Note: every value here is a machine-learned estimate of the named method's result; none was calculated or measured. Some random noise has been added.

Property: pair binding energy for neutral pair from neutral constituents (positive = bound); system: a Cu interstitial next to substitutional F on the Ge site (Cu_{i}–F_{Ge}) in zinc blende SiGe (ordered alloy); ML-estimated HSE06 value: about 2.6 eV.
For reference, the ML-estimated HSE06 pair binding energy (isolated defects minus complex) for neutral pair from neutral constituents for a nearest-neighbor Te$_{\mathrm{Si}}$–Au$_{\mathrm{i}}$ pair in Si is 0.4 eV.
Next is Ga on Si's site next to Pd on Si's site in zinc-blende SiGe (F-43m, an ordered alloy), where ML-estimated HSE06 puts the association energy (neutral pair from neutral constituents, isolated defects minus complex) at about 0.3 eV.
For a pair made of silicon-site boron and interstitial niobium (B_Si–Nbᵢ) in zincblende SiGe (alloy with ordered site occupancy), the ML-estimated HSE06 pairing energy (energy released on pairing) for neutral pair from neutral constituents is about 1.5 eV.
Q: What is the ML-estimated HSE06 binding energy (positive if they attract) (between neutral defects) for Li_i-F_Si in silicon? A: about 1.51 eV.
As for a complex of one vacancy and three Mg on adjoining lattice sites in diamond-cubic Ge (Fd-3m) with an interstitial platinum atom attached (remark: all defects neutral), the incremental interstitial binding energy with ML-estimated HSE06 comes out at about 2.4 eV.
For a complex of an interstitial Li atom and a substitutional In impurity ($\mathrm{Li_{i}}$–$\mathrm{In_{Ge}}$) in germanium (Ge), the binding energy (positive if they attract) (between neutral defects) expected from ML-estimated HSE06 is 1.1 eV.
As for As on Si's site next to Ta on Si's site in zinc-blende SiGe (F-43m, an ordered alloy), the binding energy (positive if they attract) (between neutral defects) with ML-estimated HSE06 comes out at 0.5 eV.
For a system consisting of the selenium–hydrogen complex (Se_Si–H_i) in Si, the ML-estimated HSE06 binding energy Eb (neutral pair from neutral constituents, energy cost of separating the pair) is about 1.2 eV.
For Se_Si-Zr_i in zinc blende GeSi (compositionally ordered alloy), the binding energy (neutral defects, energy cost of separating the pair) at the ML-estimated HSE06 level of theory is 1.64 eV.
Based on ML-estimated HSE06, the binding energy (positive if they attract) (between neutral defects) for a magnesium-vacancy complex (Mg_Ge–V_Ge) in α-germanium is estimated at 1.74 eV.
Property: Eb for neutral defects (> 0 is attractive); system: Au on Si's site next to interstitial Fe in zinc-blende SiGe (F-43m, an ordered alloy); ML-estimated HSE06 value: 1.38 eV.
Within the ML-estimated HSE06 approximation, the binding energy (positive if they attract) (between neutral defects) for the Al_Si-Mn_i complex in zinc-blende SiGe (chemically ordered alloy) takes the value 1.11 eV.
If ML-estimated HSE06 is used for the N-Hf pair (N_Si–Hf_Si) in elemental silicon, the resulting association energy for neutral defects (> 0 is attractive) is about 2.1 eV.
